Estimates from a network trained on simulations for materials that may not exist (not calculations)

Calculations on MgV3Si2O8(111) surface (space group No. 63) with ML-r2SCAN yield an ionization energy of 3.49 eV. Calculations on the (001) surface of magnesium hafnate (MgHfO3) (space group No. 2) with ML-r2SCAN yield an ionization energy of 6.81 eV. Calculations on In2Te5As3Au(2-11) surface (space group No. 2) with ML-r2SCAN yield an ionization energy of 5.08 eV. With ML-r2SCAN, we obtain for the (110) surface of DyGaN2 (space group I-42d) (remark: 4f levels left out) an ionization energy of 3.97 eV. Calculations on the (100) surface of bismuthyl fluoride (BiOF) (space group No. 14) with ML-r2SCAN+rVV10 yield an ionization energy of 6.70 eV. With ML-r2SCAN, we obtain for AlSi3O6(21-34) surface (space group No. 148) an ionization energy of 5.71 eV. With ML-r2SCAN, we obtain for Bi24P2O41(110) surface (space group No. 16) an ionization energy of 5.19 eV. Calculations on Rb4Ca4Dy3ScSe12(021) surface (space group No. 3) with ML-r2SCAN+D4 (remark: 4f levels left out) yield an ionization energy of 4.63 eV. With ML-r2SCAN, we obtain for the (100) surface of Hf3TiSe8 (space group P-1) an ionization energy of 5.84 eV. With ML-r2SCAN, we obtain for RuAsP(011) surface (space group No. 14) an ionization energy of 5.03 eV. With ML-r2SCAN, we obtain for the (111) surface of InSb (space group F-43m) an ionization energy of 4.65 eV. With ML-r2SCAN+rVV10, we obtain for Cs6Se2Te(10-10) surface (space group No. 147) an ionization energy of 2.63 eV. With ML-r2SCAN, we obtain for TlGeTe3(0001) surface (space group No. 148) an ionization energy of 5.22 eV. Calculations on the (001) surface of KIn3Cr2V2Cl12 (space group C2) with ML-r2SCAN yield an ionization energy of 4.65 eV. Calculations on the (010) surface of Sb3O2Br5 (space group P2/c) with ML-r2SCAN+rVV10 yield an ionization energy of 6.84 eV. With ML-r2SCAN, we obtain for the (11-23) surface of CaZrWO6 (space group P-31c) an ionization energy of 7.29 eV.